Within ML-r²SCAN+rVV10, ordered MnS0.75Se0.25 [P1] is found to have a mean electron mass of 2.01 electron masses. Within ML-r²SCAN, Sr2As2O7 [R3m] is found to have a mean electron mass of 0.50 electron masses. ordered Cs1.5K1.5Cr2H9 [Pm] was studied in ML-r²SCAN, where its mean electron mass equals 2.51 electron masses. Within ML-r²SCAN+rVV10, La2SnI8 [C2/m] is found to have a mean electron mass of 1.48 electron masses.